Estimated by a model fitted to DFT

estimated HSE06 gives Bi on C's site next to a vacancy of C in 4H-SiC a binding energy (Fermi level at the valence band's top) of 0.66 eV.

estimated HSE06 predicts that an interstitial Cu atom immediately neighbouring the Cr interstitial in HfO2 (space group Pca21) has a pair binding energy (Cr_i(+2) + Cu_i(+1) → Cr_i–Cu_i(+3)) of 0.1 eV.